Rough figures, taken from calculations and perturbed at random

With approximate DFT-HSE06, we obtain for Zr-site Ta complexed with an O self-interstitial in m-ZrO₂ a binding energy of the complex for (Ta_Zr–Oᵢ)[2+] formed from Ta_Zr[+] + Oᵢ[+] (isolated defects minus complex) of -0.21 eV.
Calculations on Hf-site La complexed with Hf-site Y in HfO₂ (Pca2₁, No. 29) with approximate DFT-HSE06 yield a binding energy of the complex for neutral pair from neutral constituents (isolated defects minus complex) of 0.68 eV.